Machine-learning estimates, not calculations

Q: What does ML-estimated r2SCAN+rVV10 give for Zr₂Se(100) on TbHg(110)?
A: The work of separation is 1.84 J/m².

Task: estimate the ML-estimated r2SCAN+rVV10 result for PaIr₃(100) on HfRu(110).
Answer: work of separation 5.02 J/m²